Surrogate-model predictions

Compound; Method; Remark; W_sep [J/m2]
Ni2Si(100) with an Al(111) overlayer; surrogate r2SCAN+rVV10; this method has passed no lab check, and failed one on pairs that react; 3.12
ilmenite-type CaSnO3(01-12) with a BaBiO3(001) overlayer; surrogate r2SCAN+rVV10; -; 1.19
TlF(100) with a NaAlF4(010) overlayer; surrogate r2SCAN+rVV10; -; 0.2
Fm-3m Rh2P(110) on Pnnm FeAs2(001); surrogate r2SCAN+rVV10; this method failed a lab check: work of separation; 2.56
In(001) with a Bi(0001) overlayer; surrogate r2SCAN+rVV10; -; 0.57
cubic CuI(110) with an Au(100) overlayer; surrogate r2SCAN+rVV10; this method failed a lab check: work of separation; 0.92
InS(101) with a Ti3InN(111) overlayer; surrogate r2SCAN+rVV10; this method failed a lab check: work of separation; 2.71
LaS(100) with a Cu3Ge(001) overlayer; surrogate r2SCAN+rVV10; -; 1.73
Im-3m Fe(110) on I4/mmm Pt2Si(101); surrogate r2SCAN+rVV10; -; 3.54
P4/mmm CoPt(100) on C2/m Sr2Ru3O10(10-1); surrogate r2SCAN+rVV10; -; 3.35
Te(10-10) with a HfW2(110) overlayer; surrogate r2SCAN+rVV10; this method failed a lab check: work of separation; 3.35
Fm-3m ThGe(100) on Pbcm CaNb2O4(100); surrogate r2SCAN+rVV10; this method failed a lab check: work of separation; 1.37